# ML estimates for real and hypothetical materials

| Crystal | Symmetry | Case | Method | Remark | Result |
|---|---|---|---|---|---|
| PbTiO3/CaHf0.25Sn0.75O3 on PbTiO3(001) | - | - | an ML model of a dielectric-dependent hybrid + spin-orbit coupling | this method failed a lab check | band offset CBM(second layer) − CBM(first layer) 1.58 eV |
| β-Ga₀.₅Al₁.₅O₃/β-Al₁.₂₅In₀.₂₅Ga₀.₅O₃ interface grown on β-Al₀.₂₅Ga₁.₇₅O₃(2̄01) | - | - | an ML model of a dielectric-dependent hybrid + spin-orbit coupling | this method failed a lab check | band offset VBM(first layer) − VBM(second layer) -0.28 eV |
| In(101) on top of Al₂O₃(0001) (corundum type) | - | - | ML-r²SCAN+rVV10 | this method failed a lab check | work of separation 0.74 J/m^2 |
| P-3m1 SrZn2P2(0001) on Fm-3m BaF2(110), fit 2 | - | - | ML-r²SCAN+rVV10 | this method failed a lab check | work of separation 0.55 J/m^2 |
| Rh | Fm-3m | dilute Ir solute | ML-r2SCAN | - | enthalpy of solution from the pure element -0.02 eV |
| monolayer SnSe on Cd(10-10) | - | - | ML-r²SCAN+rVV10 | - | work of adhesion W_adh for rigid separation 0.56 J/m^2 |
| NiCoGaO₄ | #76 | - | ML-HSE06 | - | estimated band-gap energy 3.49 eV |
| glassy Te-Se-Ge (15 at.% Se and 13 at.% Ge, balance Te) | - | - | an ML model of a learned potential | - | mass per unit volume 5.30 g/cm^3 |
| Dy₁₄Ga₂Ag₇Pt₇Au | #111 | - | ML-PBEsol | - | ρ(300 K) 42.3 uOhm cm |
| Al | Fm-3m | dilute W solute | ML-r2SCAN | - | enthalpy of solution from the pure element -0.13 eV |
| R-3m RbLuO2(0001) on Cmcm Ta3N5(001) | - | - | ML-r²SCAN+rVV10 | this method failed a lab check | work of separation 0.39 J/m^2 |
| C12H12N10NiO4S2 | P-1 | - | ML-r²SCAN+rVV10 | - | effective mass of a hole (m*h) 9.2 m_0 |
| Rb₃Mg₃Tc₂I₁₇ | #26 | - | ML-r²SCAN and r²SCAN+rVV10 | - | high-frequency dielectric constant 4.83 |
| glassy Se-As-Te-Ga (25 at.% As, 17 at.% Te and 12 at.% Ga, balance Se) | - | - | ML-r²SCAN with HSE06's shift | a learned potential made the glass; this method failed a lab check | estimated optical band gap Eg from the Tauc plot 1.12 eV |
| glassy MgSiYBaON (15.4 at.% Mg, 13 at.% Si, 11.6 at.% Y, 6.5 at.% Ba, 29.4 at.% O and 24 at.% N) | - | - | ML-r²SCAN+rVV10 | a learned potential made the glass | modulus of elasticity in tension 103 GPa |
| TmMoO4F | C2/m | N on O's site | ML-DD-RSH-CAM | further charges may be stable; 4f levels left out | charge-state transition level (0/+) referenced to the VBM 3.18 eV |